These calculated values have been blurred a little, so none is exact

ferroelectric orthorhombic hafnium oxide, lanthanum–vacancy complex (LaHf–VO) by approximate HSE06 => complex binding energy (positive = bound) for neutral pair from neutral constituents 4.07 eV